Estimates from a network trained on simulations for real and hypothetical materials

compound & space group & system & theory & remark & result \\
\hline
glassy Ga$_9$Mg$_{15}$Sb$_{76}$ & - & - & ML-r²SCAN+D3 & a learned potential made the glass & predicted gap without tail states 1.28 eV \\
In$_2$SrSiN$_4$ & I-42m & (001) surface plane & ML-r²SCAN+rVV10 & - & ionization potential 3.62 eV \\
IrMgBa$_2$O$_6$ & R-3m & - & ML-HSE06 & - & predicted band gap 1.87 eV \\
amorphous Sb77Ta23 oxynitride with 16% N & - & - & ML-HSE06 & a learned potential made the glass & predicted gap with tail states 3.11 eV \\
YLa$_7$S$_{12}$ & C2/c & - & ML-HSE06 & - & predicted band gap 2.99 eV \\
P-1 Bi$_4$O$_7$(010) grown on Pm-3m SrTiO$_3$(110) & - & - & ML-r²SCAN+rVV10 with HSE06 band edges & - & valence offset (film less substrate) 0.90 eV \\
P6$_3$/mmc V$_2$GaC(0001)/4H SiC(10-10) & - & - & ML-r²SCAN+rVV10 with HSE06 band edges & this method failed a lab check & electron barrier 1.61 eV \\
I4/mmm Ba$_2$ZnN$_2$(110)/P4mm BaTiO$_3$(110), coincidence cell 3 & - & - & ML-r²SCAN+rVV10 & this method failed a lab check & work of separation 0.98 J/m² \\
a-Al$_{0.5}$Mg$_{0.5}$O$_{0.91}$N$_{0.23}$/4H-SiC insulator-semiconductor interface & - & - & ML-r²SCAN with hybrid band edges & a learned potential made the glass; this method failed a lab check & electron barrier 0.17 eV \\
Rb3HTe & Pm-3m & - & ML-r²SCAN & - & electronic permittivity by r2SCAN 3.47 \\
Sc3GaS4O2 & I4/m & neutral Sc vacancy, Sc-rich & ML-r²SCAN & - & formation energy 8.74 eV \\
MgCdSn2As4 & I-4 & Sb on Sn's site & ML-HSE06 & further charges may be stable & transition level above valence band (+1/0) 0.84 eV \\